Machine-learning estimates, not calculations

We ran ML-predicted HSE on Lu on Al's site next to Na on Al's site in wurtzite AlN [P63mc] and found that its association energy (energy released on pairing) for (Lu_Al-Na_Al)[+2] from Lu_Al[+1] + Na_Al[+1] is 0.17 eV.
We ran surrogate HSE on zinc at the aluminum position complexed with interstitial vanadium in α-Al2O3 (remark: shallow levels aren't counted) and found that its trap level E_t − E_v (0/-1) is 6.64 eV.
When the sodium-tungsten pair (Na_Sn–W_Sn) in rutile SnO2 [P4_2/mnm, tetragonal] is calculated with surrogate HSE (remark: shallow levels aren't counted), the trap level E_t − E_v (0/-1) is 0.99 eV.
We ran surrogate HSE on aluminum at the silicon position complexed with interstitial vanadium in orthorhombic Si2N2O [Cmc2_1, orthorhombic] and found that its association energy (energy released on pairing) for Fermi energy at the valence band edge is 1.71 eV.
We ran ML-HSE on P on Si's site next to interstitial Si in diamond cubic Si [Fd-3m] (remark: shallow levels aren't counted) and found that its trap level E_t − E_v (+1/0) is 0.44 eV.
We ran ML-predicted HSE on the carbon-lithium pair (C_i–Li_i) in monoclinic HfO2 (remark: shallow levels aren't counted) and found that its trap depth E_c − E_t (-1/-2) is 0.75 eV.
When Si on Zr's site next to interstitial Mn in monoclinic ZrO2 [P21/c] is calculated with surrogate HSE (remark: shallow levels aren't counted), the trap level E_t − E_v (+3/+2) is 2.06 eV.
When interstitial nitrogen (N_i) diffusion in zincblende ZnS (charge state -3) is calculated with ML-r²SCAN, the migration barrier is 1.68 eV.
When C on O's site next to interstitial Na in MgO [Fm-3m] is calculated with estimated HSE (remark: shallow levels aren't counted), the trap level E_t − E_v (0/-1) is 3.88 eV.
When the boron-titanium pair (B_In–Ti_In) in zincblende InP is calculated with estimated HSE, the association energy (energy released on pairing) for (B_In-Ti_In)[+1] from B_In[0] + Ti_In[+1] is -0.04 eV.
We ran ML-predicted HSE on La on Ga's site next to interstitial Be in wurtzite GaN [P63mc] (remark: shallow levels aren't counted) and found that its trap level E_t − E_v (+1/0) is 3.19 eV.
When interstitial manganese (Mn_i) diffusion in rutile TiO2 (charge state +2) is calculated with ML-estimated HSE, the migration barrier is 1.06 eV.
We ran ML-predicted HSE on the beryllium-oxygen pair (Be_Si–O_N) in β-Si3N4 (remark: shallow levels aren't counted) and found that its trap level E_t − E_v (-1/-3) is 5.64 eV.
We ran ML-predicted HSE on the nickel-tantalum pair (Ni_Hf–Ta_Hf) in tetragonal HfSiO4 [I4_1/amd, tetragonal] (remark: shallow levels aren't counted) and found that its trap level E_t − E_v (+1/0) is 1.26 eV.
We ran ML-HSE on C on O's site next to interstitial H in wurtzite ZnO [P63mc] (remark: shallow levels aren't counted) and found that its trap level E_t − E_v (+5/+3) is 0.02 eV.
We ran estimated HSE on the lithium-lithium pair (Li_Si–Li_Si) in alpha-quartz SiO2 [P3_221, trigonal] and found that its association energy (energy released on pairing) for (Li_Si-Li_Si)[0] from Li_Si[0] + Li_Si[0] is 4.39 eV.
When the palladium-fluorine pair (Pd_Ge–F_i) in diamond-cubic Ge is calculated with ML-predicted HSE, the association energy (energy released on pairing) for (Pd_Ge-F_i)[0] from Pd_Ge[+1] + F_i[-1] is 0.65 eV.
When the arsenic-oxygen pair (As_Si–O_Ge) in zincblende Si0.5Ge0.5 (an ordered alloy) is calculated with ML-HSE, the association energy (energy released on pairing) for (As_Si-O_Ge)[+1] from As_Si[+1] + O_Ge[0] is 1.13 eV.
We ran estimated HSE on the magnesium-strontium pair (Mg_In–Sr_In) in bixbyite In2O3 [Ia-3, cubic] and found that its association energy (energy released on pairing) for neutral defects is 1.01 eV.
We ran surrogate r²SCAN on vacancy-mediated germanium diffusion on the tantalum sublattice in rocksalt TaC and found that its migration barrier is 4.33 eV.
When the beryllium-carbon pair (Be_La–C_La) in A-La2O3 is calculated with estimated HSE (remark: shallow levels aren't counted), the trap depth E_c − E_t (-2/-4) is 1.11 eV.
When Al on Ge's site next to Nb on Ge's site in rutile GeO2 [P42/mnm] is calculated with ML-HSE, the association energy (energy released on pairing) for Fermi energy at mid-gap is 0.5 eV.
When Ru migration by the vacancy mechanism in TiC [Fm-3m] (rock-salt, on C's site, paired with a vacancy of C) is calculated with estimated r²SCAN, the migration barrier is 4.91 eV.
When Sb migration by the interstitial mechanism in LaAlO3 [R-3c] (rhombohedral, charge +5) is calculated with ML-estimated r²SCAN, the migration barrier is 2.82 eV.